Estimates for ideal, clean interfaces

compound; theory; remark; work of separation [J/m²]
Fe₃Al(111)/Zr₅Al₃C(0001) junction; ML-estimated r2SCAN+rVV10; -; 3.53
CuS₂(110)/NbC(100) junction; ML-estimated r2SCAN+rVV10; -; 1.14
R-3m RbSmSe2(10-11) on Fm-3m LiBr(100); ML-estimated r2SCAN+rVV10; -; 0.22
HoTl(100)/cubic C(111) junction; ML-estimated r2SCAN+rVV10; this method failed a lab check: work of separation; 4.43
LaRu₂(111)/tetragonal YSi₂(001) junction; ML-estimated r2SCAN+rVV10; -; 2.91
P42/nmc Nb4O5(201) on P213 PdGa(111); ML-estimated r2SCAN+rVV10; -; 2.05
Ba₃SnO(100)/InNbO₄(110) junction; ML-estimated r2SCAN+rVV10; this method failed a lab check: work of separation; 2.47
Tc(0001)/GaP(110) junction; ML-estimated r2SCAN+rVV10; this method failed a lab check: work of separation; 2.8
Fm-3m Ir2P(100) on P4/mmm MnIr(112); ML-estimated r2SCAN+rVV10; -; 5.03
I4/mmm NbGa3(101) on P63/mmc TiSe(10-10); ML-estimated r2SCAN+rVV10; -; 1.58
trigonal SiO₂(10-10)/CaMgC₂O₆(10-11) junction; ML-estimated r2SCAN+rVV10; -; 1.64
Fm-3m LaTe(100) on Pm-3m K3OI(100); ML-estimated r2SCAN+rVV10; this method failed a lab check: work of separation; 1.39
Ni₂Ge(001)/NiSi(111) junction; ML-estimated r2SCAN+rVV10; -; 4.51
P63/mmc Tb(10-10) on Fm-3m KCl(100); ML-estimated r2SCAN+rVV10; this method failed a lab check: work of separation; 0.15
Ta₂N(10-10)/BiI₃(01-12) junction; ML-estimated r2SCAN+rVV10; this method failed a lab check: work of separation; 2.06
BaF₂(110)/DyNiSb(100) junction; ML-estimated r2SCAN+rVV10; -; 0.89
I4/mcm KN3(001) on I-42m Cu2CdSiTe4(001); ML-estimated r2SCAN+rVV10; -; 0.37
GeS(100)/CaMg₂N₂(10-11) junction; ML-estimated r2SCAN+rVV10; -; 0.9
Cu₃TaSe₄(100)/NdS₂(100) junction; ML-estimated r2SCAN+rVV10; -; 0.93
hexagonal Co(0001)/PdSb₂(111) junction; ML-estimated r2SCAN+rVV10; -; 2.47
AlF₃(01-12)/CdUO₄(010) junction; ML-estimated r2SCAN+rVV10; -; 0.44
LuS(100)/Cu₃Au(111) junction; ML-estimated r2SCAN+rVV10; -; 2
ZrGe₂(010)/SnO(001) junction; ML-estimated r2SCAN+rVV10; this method failed a lab check: work of separation; 1.39
HfH₂(112)/tetragonal GeO₂(100) junction; ML-estimated r2SCAN+rVV10; this method failed a lab check: work of separation; 2.37
Pm-3m Pd3Sn(111) on Pm-3n V3Ge(100); ML-estimated r2SCAN+rVV10; -; 3.27
F-43m GaAs(100) on Pm-3m BaSnO3(100); ML-estimated r2SCAN+rVV10; -; 1.49
Au(110)/IrF₃(10-14) junction; ML-estimated r2SCAN+rVV10; this method failed a lab check: work of separation; 2.04
Ir(001) on C-ended WC(0001) (tungsten carbide structure); ML-estimated r2SCAN+rVV10; this method has passed no lab check, and failed one on pairs that react; 6.07
Mo₃B₂(201)/PrMg₂(110) junction; ML-estimated r2SCAN+rVV10; -; 3.27
ScB₂(10-11)/ErMg(111) junction; ML-estimated r2SCAN+rVV10; -; 2.79
Pm-3m YMg(100) on Fm-3m RbI(110); ML-estimated r2SCAN+rVV10; this method failed a lab check: work of separation; 0.42
AlP(110)/Y₂O₃(110) junction; ML-estimated r2SCAN+rVV10; -; 2.12